# Learned estimates of DFT results for known or invented materials (not first-principles results)

Calculations on the (11-20) facet of MnLi6O4 (P63mc) (from the bulk band edges) with ML-r2SCAN+U yield a valence band maximum below the vacuum level of 3.1 eV. With ML-HSE06 hybrid DFT, we obtain for the (001) facet of WTb2CaBa3O10 (C2/m) (from the bulk band edges) (remark: 4f levels left out) a valence band maximum below the vacuum level of 4.2 eV.